Surrogate-model predictions

The Na–Sc complex (Na_i–Sc_Hf) in monoclinic HfO2 was studied in estimated DFT-HSE06 (remark: shallow levels aren't counted), where its (0/1-) thermodynamic transition level above the valence band edge equals 5.69 eV.